Surrogate-model predictions

crystal  space group  case  theory  remark  result
molybdenite (MoS₂)  P6₃/mmc  Ta-Nb pair (Ta_Mo–Nb_Mo)  estimated HSE06  shallow levels aren't counted  (−2/−1) double acceptor level above the valence band 0.36 eV
beta-Ga₂O₃  -  Na-Mg pair (Naᵢ–Mg_Ga)  ML-estimated HSE06  -  pair binding energy for neutral pair from neutral constituents (positive means attraction) 4.01 eV
wurtzite GaN  -  K-Ge pair (Kᵢ–Ge_Ga)  surrogate HSE06  -  pair binding energy for (Ge_Ga-Kᵢ)⁺² from Ge_Ga⁺¹ + Kᵢ⁺¹ (positive means attraction) -0.44 eV
ZrO₂  P2₁/c  vacancy-mediated Zn diffusion on the Zr sublattice, monoclinic, net charge -6  estimated HSE06  -  migration barrier 2.12 eV
rutile SnO₂  P4₂/mnm  Mn-Lu pair (Mnᵢ–Lu_Sn)  ML-HSE06  -  pair binding energy for (Lu_Sn-Mnᵢ)⁺² from Lu_Sn⁻¹ + Mnᵢ⁺³ (positive means attraction) 1.84 eV
BN  F4̄3m  O-Hf pair (O_N–Hf_B)  ML-HSE06  -  pair binding energy for (Hf_B-O_N)⁺¹ from Hf_B⁰ + O_N⁺¹ (positive means attraction) 1.34 eV
2H-WSe2  P63/mmc  interstitial Co next to interstitial H  ML-HSE06  shallow levels aren't counted  (0/+1) donor level above the valence band 0.89 eV
α-quartz SiO₂  -  Be-Be pair (Beᵢ–Beᵢ)  ML-HSE06  -  pair binding energy for p-type limit, EF = Ev (positive means attraction) -2.59 eV
GaSb  F-43m  Si migration by the vacancy mechanism, zinc-blende, on Ga's site, paired with a vacancy of Ga, charge -2  estimated r2SCAN  -  migration barrier 1.84 eV
ordered Hf₀.₅Zr₀.₅O₂  Pc  K-F pair (Kᵢ–F_O), atomically ordered alloy  estimated HSE06  -  pair binding energy for (F_O-Kᵢ)⁰ from F_O⁻¹ + Kᵢ⁺¹ (positive means attraction) 0.59 eV
alpha-Al₂O₃  -  Y-O pair (Y_Al–O_Al)  ML-HSE06  shallow levels aren't counted  (−5/−4) transition level above the valence band 7.55 eV
rhombohedral perovskite AlLaO₃  -  Si-Na pair (Si_La–Na_La)  surrogate HSE06  -  pair binding energy for EF = Ev + Eg/2 (positive means attraction) 0.54 eV
AlN  P63mc  Ta migration by the vacancy mechanism, wurtzite, on Al's site, paired with a vacancy of Al, charge -1  estimated HSE06  -  migration barrier 3.05 eV
bixbyite Y₂O₃  -  Mg-Al pair (Mg_Y–Al_Y)  ML-predicted HSE06  shallow levels aren't counted  (0/+1) donor level below the conduction band 4.49 eV
ZrSiO4  I41/amd  Be migration by the interstitial mechanism, zircon-type, charge +2  ML-estimated HSE06  -  migration barrier 0.4 eV
TiN  Fm-3m  Ru migration by the vacancy mechanism, rock-salt, on N's site, paired with a vacancy of N  ML-r2SCAN  -  migration barrier 4.37 eV
rutile GeO₂  P4₂/mnm  O-Ga pair (Oᵢ–Ga_Ge)  ML-predicted HSE06  -  pair binding energy for (Ga_Ge-Oᵢ)⁺¹ from Ga_Ge⁰ + Oᵢ⁺¹ (positive means attraction) 0.85 eV
baddeleyite-type HfO₂  -  Y-K pair (Y_Hf–K_Hf)  ML-HSE06  shallow levels aren't counted  (−4/−2) transition level above the valence band 2.15 eV
β-Si₃N₄  -  Zr-Ge pair (Zr_Si–Ge_Si)  ML-predicted HSE06  -  pair binding energy for neutral pair from neutral constituents (positive means attraction) -0.05 eV
HfSiO4  I41/amd  Br on O's site next to La on Hf's site  surrogate HSE06  shallow levels aren't counted  (+1/+2) double donor level above the valence band 0.3 eV
rock-salt MgO  -  Na-Ge pair (Naᵢ–Ge_Mg)  estimated HSE06  -  pair binding energy for n-type limit, EF = Ec (positive means attraction) 1.38 eV
4H-SiC  -  Sb-Cl pair (Sb_Si–Cl_Si)  ML-HSE06  -  pair binding energy for (Cl_Si-Sb_Si)⁻¹ from Cl_Si⁻² + Sb_Si⁺¹ (positive means attraction) 1.15 eV
Ge-I  -  K-Zn pair (Kᵢ–Zn_Ge)  ML-predicted HSE06  -  pair binding energy for n-type limit, EF = Ec (positive means attraction) 0.71 eV
cubic CeO₂  -  Cr-W pair (Crᵢ–W_Ce)  ML-predicted HSE06  -  pair binding energy for (W_Ce-Crᵢ)⁰ from W_Ce⁰ + Crᵢ⁰ (positive means attraction) 1.34 eV
TaLiO₃  R3c  vacancy-mediated S diffusion on the O sublattice, rhombohedral, doubly positive  ML-predicted r2SCAN  -  migration barrier 2.1 eV
CdTe  F4̄3m  vacancy-mediated Ta diffusion on the Cd sublattice, zinc-blende, singly positive  ML-r2SCAN  -  migration barrier 1.51 eV
Ru  P63/mmc  Cd migration by the vacancy mechanism, hcp, on Ru's site, paired with a vacancy of Ru  estimated r2SCAN  -  migration barrier 2.47 eV
wurtzite ZnO  P6₃mc  Li-F pair (Liᵢ–F_O)  ML-HSE06  -  pair binding energy for (F_O-Liᵢ)⁺² from F_O⁺¹ + Liᵢ⁺¹ (positive means attraction) -0.54 eV
alpha-CaF₂  -  Zn-Br pair (Zn_Ca–Br_F)  ML-estimated HSE06  -  pair binding energy for (Br_F-Zn_Ca)⁺³ from Br_F⁺² + Zn_Ca⁺¹ (positive means attraction) 0.83 eV
diamond cubic Si  Fd3̄m  F-Au pair (F_Si–Au_Si)  surrogate HSE06  -  pair binding energy for neutral pair from neutral constituents (positive means attraction) 2.39 eV
antiferrodistortive TiSrO₃  -  Sn-S pair (Sn_Sr–S_O)  surrogate HSE06  -  pair binding energy for (S_O-Sn_Sr)⁰ from S_O⁰ + Sn_Sr⁰ (positive means attraction) 0.36 eV
cubic Sc2O3  Ia-3  Ag on Sc's site next to Mo on Sc's site  estimated HSE06  shallow levels aren't counted  (−1/0) acceptor level below the conduction band 2.56 eV